Estimates for ideal, clean interfaces

At the ML-r2SCAN+rVV10 level, P41212 TeO2(110) on P-3m1 Nd2O2S(0001) shows a work of separation W$_{sep}$ of 0.89 J m⁻². At the ML-r2SCAN+rVV10 level, I4/mmm NbGa3(101) on Pm-3m HfRu(110) shows a work of separation W$_{sep}$ of 3.73 J m⁻². At the ML-r2SCAN+rVV10 level, WC(10-11) covered by Na(111) shows a work of separation W$_{sep}$ of 1.26 J m⁻². At the ML-r2SCAN+rVV10 level, P2/c ZnWO4(110) on Immm K2PtS2(001) shows a work of separation W$_{sep}$ of 0.68 J m⁻². At the ML-r2SCAN+rVV10 level, Ti(0001) on Mo-ended Mo3Si(110) (A15 structure) (remark: this method has passed no lab check, and failed one on pairs that react) shows a work of separation W$_{sep}$ of 5.19 J m⁻². According to ML-r2SCAN+rVV10, CsHgF$_{3}$(100) covered by Al(111) (remark: this method failed a lab check: work of separation) has a work of separation W$_{sep}$ of 2.7 J m⁻². According to ML-r2SCAN+rVV10, Bi(0001) on LaOCl(001) (matlockite structure) (remark: this method failed a lab check: a work of adhesion's change between two substrates) has a work of separation W$_{sep}$ of 0.27 J m⁻². According to ML-r2SCAN+rVV10, AlF$_{3}$(10-14) covered by LiPd(0001) (remark: this method failed a lab check: work of separation) has a work of separation W$_{sep}$ of 1.36 J m⁻². At the ML-r2SCAN+rVV10 level, PtSn(10-10) covered by NbP(101) shows a work of separation W$_{sep}$ of 1.83 J m⁻². According to ML-r2SCAN+rVV10, In(101) covered by Pd$_{3}$S(111) has a work of separation W$_{sep}$ of 2.78 J m⁻². According to ML-r2SCAN+rVV10, AlSb(110) covered by CaSe(100) has a work of separation W$_{sep}$ of 0.5 J m⁻². According to ML-r2SCAN+rVV10, NbB$_{2}$(10-11) covered by Ti$_{5}$Si$_{3}$(10-10) has a work of separation W$_{sep}$ of 4.17 J m⁻². According to ML-r2SCAN+rVV10, CaHCl(001) covered by SrO$_{2}$(001) has a work of separation W$_{sep}$ of 0.25 J m⁻². At the ML-r2SCAN+rVV10 level, SiGe(110) covered by V$_{3}$Ge(110) (remark: this method failed a lab check: work of separation) shows a work of separation W$_{sep}$ of 4.16 J m⁻². At the ML-r2SCAN+rVV10 level, Pm-3m YPt3(100) on I41/amd ScPO4(110) (remark: this method failed a lab check: work of separation) shows a work of separation W$_{sep}$ of 0.94 J m⁻². According to ML-r2SCAN+rVV10, P63/mmc Ru(10-10) on Pa-3 PtP2(110) (remark: this method failed a lab check: work of separation) has a work of separation W$_{sep}$ of 3.73 J m⁻². According to ML-r2SCAN+rVV10, CaTe(100) covered by Ta$_{3}$B$_{2}$(110) (remark: this method failed a lab check: work of separation) has a work of separation W$_{sep}$ of 1.41 J m⁻². According to ML-r2SCAN+rVV10, C2/c Li3TaO4(001) on F-43m AlSb(100) has a work of separation W$_{sep}$ of 1.23 J m⁻². According to ML-r2SCAN+rVV10, MnGa(001) covered by Hf$_{5}$Al$_{3}$N(10-11) has a work of separation W$_{sep}$ of 3.37 J m⁻². According to ML-r2SCAN+rVV10, Fm-3m Rb2S(110) on R-3c NdAlO3(01-12) has a work of separation W$_{sep}$ of 1.03 J m⁻². According to ML-r2SCAN+rVV10, I4/mmm Hf3Te2(001) on R-3c LaCuO3(10-14) has a work of separation W$_{sep}$ of 1.38 J m⁻². At the ML-r2SCAN+rVV10 level, LiC(011) covered by MgPdF$_{6}$(01-12) shows a work of separation W$_{sep}$ of 0.84 J m⁻². According to ML-r2SCAN+rVV10, CaZn$_{2}$P$_{2}$(0001) covered by hexagonal YSi$_{2}$(10-11) (remark: this method failed a lab check: work of separation) has a work of separation W$_{sep}$ of 0.91 J m⁻². According to ML-r2SCAN+rVV10, cubic NbN(100) covered by NdHg(100) has a work of separation W$_{sep}$ of 2.06 J m⁻². At the ML-r2SCAN+rVV10 level, AlF$_{3}$(01-12) covered by Sr$_{3}$SnO(110) (remark: this method failed a lab check: work of separation) shows a work of separation W$_{sep}$ of 0.61 J m⁻². According to ML-r2SCAN+rVV10, Bi$_{2}$Te$_{3}$(0001) covered by KPrS$_{2}$(0001) has a work of separation W$_{sep}$ of 0.31 J m⁻². According to ML-r2SCAN+rVV10, NbSe$_{2}$(0001) covered by LaZn$_{5}$(0001) has a work of separation W$_{sep}$ of 1.36 J m⁻². At the ML-r2SCAN+rVV10 level, SrCaSn(001) covered by B$_{6}$O(01-12) shows a work of separation W$_{sep}$ of 1.68 J m⁻². According to ML-r2SCAN+rVV10, CsH(100) covered by hexagonal NbN(10-10) (remark: this method failed a lab check: work of separation) has a work of separation W$_{sep}$ of 0.5 J m⁻². According to ML-r2SCAN+rVV10, I4/mmm Ba2ZrS4(001) on Fm-3m SrO(100) has a work of separation W$_{sep}$ of 0.57 J m⁻². According to ML-r2SCAN+rVV10, AcOCl(001) covered by TaTe$_{4}$(100) (remark: this method failed a lab check: work of separation) has a work of separation W$_{sep}$ of 0.3 J m⁻². At the ML-r2SCAN+rVV10 level, the interface between Pt(111) and rhenium diboride-type ReB$_{2}$(10−10) (remark: this method has passed no lab check, and failed one on pairs that react) shows a work of separation W$_{sep}$ of 4.61 J m⁻².